Estimated by a model fitted to DFT

According to ML-r²SCAN+rVV10, hexagonal boron nitride (0001) grown on cubic silver iodide (111)A has a work of separation of 0.26 J/m².